These calculated values have been blurred a little, so none is exact

GaP in F-43m, interstitially diffusing Al, q = +3, zinc-blende | approximate r2SCAN | kinetic barrier to long-range diffusion (in all three dimensions) 1.5 eV
LiTaO3 in R3c, N migration by the interstitial mechanism, rhombohedral, charge -3 | approximate r2SCAN | rate-limiting migration barrier (in all three dimensions) 1.95 eV
GaSb, Co interstitial, q = +1, zinc-blende, unpaired electrons: 2 | approximate r2SCAN (remark: The search reached its limit of time before it had tried every likely hop, so a lower path is likelier than usual) | kinetic barrier to long-range diffusion (in all three dimensions) 0.58 eV
Cu2O in Pn-3m, migration of interstitial B, cuprite, charge +1 | approximate r2SCAN (remark: The r2SCAN search in the smaller supercell gave a path whose top lies 0.4 eV above this path's highest saddle in that same cell; At the lowest form or the saddle a carrier is only weakly bound, and spreads over much of the supercell; The lowest form's or the saddle's largest moves, in the smaller cell and then in HSE06, add up to over 0.8 Å, so HSE06's value is less sure) | migration energy (in all three dimensions) 1.22 eV
Si3N4, +2 state of the Zr interstitial, β-phase, unpaired electrons: 2 | approximate r2SCAN | energy barrier for diffusion (excluding formation) (along [0 0 1]) 0.95 eV
WSe2, Ar interstitial in the 0 charge state, bulk 2H | approximate HSE06 (remark: r2SCAN's barrier changed by -0.32 eV from the smaller supercell to the larger, so it may not be converged in the cell's size) | migration barrier (within the (0 0 1) plane) 1.86 eV
Y2O3, Ga_Y + V_Y complex carrying total charge -3, bixbyite | approximate r2SCAN | diffusion barrier (in all three dimensions) 2.49 eV
Au, In_Au–V_Au pair, fcc | approximate r2SCAN | migration barrier (in all three dimensions) 0.72 eV
Al2O3 in R-3c, interstitial Zr diffusion, corundum, charge +4 | approximate r2SCAN (remark: 2 of the search's elastic bands or relaxations gave no result, which could hide a lower path) | migration barrier (in all three dimensions) 3.98 eV
Nb in Im-3m, N migration by the interstitial mechanism, bcc | approximate r2SCAN | long-range migration barrier (in all three dimensions) 1.28 eV
SiO2, K atom at an interstitial site in the +1 charge state, α-quartz | approximate HSE06 | rate-limiting migration barrier (along [0 0 1]) 0.69 eV
WS2, Li_int carrying total charge +1, bulk 2H | approximate HSE06 | migration barrier (within the (0 0 1) plane) 0.3 eV
TaN in P-6m2, In_Ta with a neighbouring V_Ta, WC-type | approximate r2SCAN | activation energy for migration (within the (0 0 1) plane) 4.34 eV
BN in F-43m, Au(i) with charge +1, zinc-blende | approximate HSE06 | rate-limiting migration barrier (in all three dimensions) 3.24 eV
zinc-blende GaAs, Zn(i) with charge 0 | approximate r2SCAN | energy barrier for diffusion (excluding formation) (in all three dimensions) 1.34 eV
InGaAs2 in P-4m2, migration of interstitial Ni, ordered zinc-blende, charge +1, unpaired electrons: 1 | approximate r2SCAN (remark: The search reached its limit of time before it had tried every likely hop, so a lower path is likelier than usual) | hopping barrier for long-range diffusion (within the (0 0 1) plane) 0.21 eV